ML estimates.

RaCr(AsO4)2 in C2/m by ML-r²SCAN+U and HSE06 → optical index n 1.9
ScNa₃Se₂S₂ in P4̄m2 by ML-r2SCAN meta-GGA → optical index n 2.3
AgY₃Rb₃BTe₈ in R3̄m by ML-HSE06 hybrid DFT → optical index n 2.5
Cr₂Sb₂O₇ in C2/c by ML-PBEsol+U, of the electrons alone, at long wavelengths → optical index n 2.4
TiNbO4 in P2/c by ML-r²SCAN+U and HSE06 → optical index n 2.5
Y₃Li₅O₁₂ in I2₁2₁2₁ by ML-HSE06 hybrid DFT → optical index n 1.7
RbAsS₂O₈ in P1̄ by ML-r2SCAN meta-GGA → optical index n 1.65
C₂H₆N₄LiO₄P in C2/c by ML-HSE06 hybrid DFT → optical index n 1.56